| Crystal | Method | Remark | Result |
|---|---|---|---|
| LaAl0.75Lu0.25O3/SrHfO3 heterojunction grown on SrTiO3(001) | an ML model of a dielectric-dependent hybrid + spin-orbit coupling | this method failed a lab check | conduction band offset E_c(SrHfO3) − E_c(LaAl0.75Lu0.25O3) -0.33 eV |
| BiScO3/Ba0.5Pb0.5Hf0.25Ge0.75O3 heterojunction grown on SrTiO3(001) | an ML model of a dielectric-dependent hybrid + spin-orbit coupling | this method failed a lab check | conduction band offset E_c(Ba0.5Pb0.5Hf0.25Ge0.75O3) − E_c(BiScO3) -0.74 eV |
| KSbO3/K0.5Na0.5SbO3 on Ba0.5Pb0.5SnO3(001) | an ML model of a dielectric-dependent hybrid + spin-orbit coupling | this method failed a lab check | conduction band offset E_c(K0.5Na0.5SbO3) − E_c(KSbO3) 0.30 eV |
| β-AlGaO3/β-AlIn0.5Ga0.5O3 on β-Al0.5Ga1.5O3(−201) | an ML model of a dielectric-dependent hybrid + spin-orbit coupling | this method failed a lab check | conduction band offset E_c(β-AlIn0.5Ga0.5O3) − E_c(β-AlGaO3) -0.64 eV |
| β-(Al0.375Ga0.625)2O3/β-Al0.5In0.5GaO3 heterojunction grown on β-In0.25Ga1.75O3(001) | an ML model of a dielectric-dependent hybrid + spin-orbit coupling | this method failed a lab check | conduction band offset E_c(β-Al0.5In0.5GaO3) − E_c(β-Al0.75Ga1.25O3) -0.54 eV |
| β-AlIn0.25Ga0.75O3/β-Ga2O3 on β-Al0.75Ga1.25O3(−201) | an ML model of a dielectric-dependent hybrid + spin-orbit coupling | this method failed a lab check | conduction band offset E_c(β-Ga2O3) − E_c(β-AlIn0.25Ga0.75O3) -0.61 eV |
| YAl0.25In0.75O3/Ba0.5Ca0.5Zr0.25Hf0.75O3 heterojunction grown on Ca0.5Pb0.5Zr0.5Sn0.5O3(001) | an ML model of a dielectric-dependent hybrid + spin-orbit coupling | this method failed a lab check | conduction band offset E_c(Ba0.5Ca0.5Zr0.25Hf0.75O3) − E_c(YAl0.25In0.75O3) 0.05 eV |
| BaHf0.5Ti0.5O3/Ba0.5Pb0.5Hf0.25Ti0.75O3 heterojunction grown on LaInO3(001) | an ML model of a dielectric-dependent hybrid + spin-orbit coupling | this method failed a lab check | conduction band offset E_c(Ba0.5Pb0.5Hf0.25Ti0.75O3) − E_c(BaHf0.5Ti0.5O3) -0.81 eV |
| PbZrO3/AgSbO3 heterojunction grown on SrTiO3(001) | an ML model of a dielectric-dependent hybrid + spin-orbit coupling | this method failed a lab check | conduction band offset E_c(AgSbO3) − E_c(PbZrO3) -2.58 eV |
| β-Al0.25In0.25Ga1.5O3/β-AlGaO3 heterojunction grown on β-Al0.25Ga1.75O3(001) | an ML model of a dielectric-dependent hybrid + spin-orbit coupling | this method failed a lab check | conduction band offset E_c(β-AlGaO3) − E_c(β-Al0.25In0.25Ga1.5O3) 0.93 eV |
| Ba0.5Ca0.5TiO3/Sr0.5Ca0.5Hf0.25Sn0.75O3 heterojunction grown on KTa0.25Nb0.75O3(001) | an ML model of a dielectric-dependent hybrid + spin-orbit coupling | this method failed a lab check | conduction band offset E_c(Sr0.5Ca0.5Hf0.25Sn0.75O3) − E_c(Ba0.5Ca0.5TiO3) 1.28 eV |
| AgTaO3/PbTiO3 on LSAT(001) | an ML model of a dielectric-dependent hybrid + spin-orbit coupling | this method failed a lab check | conduction band offset E_c(PbTiO3) − E_c(AgTaO3) -0.30 eV |
| β-Al1.5In0.5O3/β-Al0.5Ga1.5O3 on β-Al0.25Ga1.75O3(010) | an ML model of a dielectric-dependent hybrid + spin-orbit coupling | this method failed a lab check | conduction band offset E_c(β-Al0.5Ga1.5O3) − E_c(β-Al1.5In0.5O3) -0.29 eV |
| Sr0.5Ca0.5HfO3/SrSnO3 heterojunction grown on Sr0.5Pb0.5TiO3(001) | an ML model of a dielectric-dependent hybrid + spin-orbit coupling | this method failed a lab check | conduction band offset E_c(SrSnO3) − E_c(Sr0.5Ca0.5HfO3) -2.20 eV |
| β-Al1.5In0.25Ga0.25O3/β-Al0.5In0.25Ga1.25O3 heterojunction grown on β-Al0.5In0.25Ga1.25O3(−201) | an ML model of a dielectric-dependent hybrid + spin-orbit coupling | this method failed a lab check | conduction band offset E_c(β-Al0.5In0.25Ga1.25O3) − E_c(β-Al1.5In0.25Ga0.25O3) -0.70 eV |
| β-AlGaO3/β-(In0.125Ga0.875)2O3 heterojunction grown on β-Al1.25Ga0.75O3(−201) | an ML model of a dielectric-dependent hybrid + spin-orbit coupling | this method failed a lab check | conduction band offset E_c(β-In0.25Ga1.75O3) − E_c(β-AlGaO3) -1.05 eV |